Estimates, from a fitted model

Columns: ML-estimated a lattice parameter [ångströms]; ML-estimated formation enthalpy [eV per atom]; ML-estimated highest phonon frequency [cm⁻¹]
tetragonal CeAl₈PAu₄ [P4/mmm, tetragonal] = 5.275 -0.51 390
tetragonal La₃Al₄Cl [I4/mcm, tetragonal] = 7.90 -0.87 340
cubic Mg₈Ag₅ [I-43m, cubic] = 8.91 -0.15 260
cubic PbS₀.₁₆Se₀.₈₄ [Fm-3m, cubic] = 6.256 -0.49 63
hexagonal Hf₀.₃Zr₀.₇B₂ [P6/mmm, hexagonal] = 3.299 -1.09 810
hexagonal Er₅Pt₃ [P6₃/mcm, hexagonal] = 8.30 -1.07 180
hexagonal Ta₀.₉RhNb₂.₁Se₆ [P6₃22, hexagonal] = 5.987 -0.92 290
SrTbF6 [P42/m] = 6.81 -4.08 530
SmOs2Si2 [I4/mmm] = 4.136 -0.70 430
cubic Er₃GaI₃ [I4₁32, cubic] = 12.40 -1.19 200
cubic Mg₃EuFe₄O₁₂ [Im-3, cubic] = 7.54 -2.26 670
cubic Rb₂ZrI₆ [Fm-3m, cubic] = 11.37 -1.41 190
KHf(AgO3)F [P-6c2] = 4.671 -2.48 790
tetragonal Fe₃Co₄Sn [I4/mmm, tetragonal] = 4.481 -0.10 270
cubic Cs₆Mg₂Se₄SO₁₆ [Fd-3, cubic] = 8.32 -1.87 960
tetragonal Nb₂RhSi₂ [P4/mbm, tetragonal] = 6.80 -0.77 480
rhombohedral Ba₃As₂S₈ [R-3c, rhombohedral] = 8.87 -1.32 450
tetragonal KEu(FeN)₄ [I4/mmm, tetragonal] = 3.906 -0.53 720
Zr5O6 [P63/mcm] = 6.82 -3.07 560
LiMg4P3O12 [I-42d] = 8.68 -2.96 1200
cubic CoAlGe [F-43m, cubic] = 5.067 -0.33 340
Zr0.0016Fe2N0.721C0.1574 [P-31m] = 5.137 -0.06 780
LuAlCu2 [Fm-3m] = 6.43 -0.40 260
hexagonal ScYSi₃Te [P6₃/mmc, hexagonal] = 4.200 -0.86 410
Ni0.61Co0.39Cr2O4 [Fd-3m] = 8.57 -2.10 690
rhombohedral GdTl₃Fe₇ [R-3c, rhombohedral] = 7.78 0.03 280
cubic Sc₃Ru₂ [P4₁32, cubic] = 7.40 -0.53 300
Cu2SbAu [F-43m] = 5.693 -0.03 180
tetragonal GeCo₂Au₂F₂O₆ [I4₁/amd, tetragonal] = 6.78 -1.16 790
rhombohedral Zn₂HgO₃ [R-3m, rhombohedral] = 3.375 -1.26 680
tetragonal SmMn₂Ge₁.₉Si₀.₁ [I4/mmm, tetragonal] = 4.071 -0.58 300
cubic Mn₀.₄Si₀.₆Ni₃ [Pm-3m, cubic] = 3.751 -0.33 350